Properties predicted by machine learning (not calculations):

[ML-r2SCANh] RbBiV4O4F16 (C2): static dielectric constant = 8.0
[ML-r2SCAN meta-GGA] K3GaV2O8 (C2): static dielectric constant = 8.6
[ML-r2SCAN+U and HSE06] Ca8Mo15O28(AsO4) (C2): static dielectric constant = 10.4
[ML-r2SCAN and r2SCAN+rVV10] CdGeSe3 (C222_1): static dielectric constant = 10.2
[ML-r2SCAN meta-GGA] Ca3Ta2NbAsP2O18 (P2/c): static dielectric constant = 15.6
[ML-r2SCAN meta-GGA] NaMgH3 (Pm-3m): static dielectric constant = 12.5
[ML-r2SCAN+rVV10] Cs4NbSbS3 (P2_12_12_1): static dielectric constant = 7.7
[ML-r2SCAN meta-GGA] K6BaLa4Pu4O24 (P2_1): static dielectric constant = 15.8
[ML-HSEsol] Ca10Mg5As6P4 (Cmc2_1): static dielectric constant = 15.6
[ML-r2SCAN and r2SCAN+rVV10] Ba2AsF7 (P21/c): static dielectric constant = 9.7
[ML-r2SCAN+U and HSE06] YCrTeO6 (P-31c): static dielectric constant = 12.0
[ML-r2SCAN meta-GGA] Tl2CaF8 (C2/m): static dielectric constant = 9.8
[ML-r2SCAN and HSE06] Li6Pa6HBr18 (P1): static dielectric constant = 11.0
[ML-r2SCAN meta-GGA] Cu2CdCTeS3 (P21): static dielectric constant = 10.9
[ML-r2SCANh] CdZnS2 (Pna21): static dielectric constant = 8.4
[ML-r2SCAN and r2SCAN+rVV10] Bi2BaSe4 (Fd-3m): static dielectric constant = 25.6